Machine-learning estimates, not calculations

formula	functional	remark	work of interfacial separation [J m-2]
tetragonal Y2BiO2(001) on cubic K2Se(111)	ML-estimated r²SCAN+rVV10	this method failed a lab check: work of separation	0.32
hexagonal WC(10-10) on tetragonal Sn(110)	ML-estimated r²SCAN+rVV10	-	2.12
β′-NbRu(110) on hexagonal NiSb(10-10)	ML-estimated r²SCAN+rVV10	-	2.59
P63/mmc PtSb(10-10) on Im-3m Fe(100)	ML-estimated r²SCAN+rVV10	-	2.65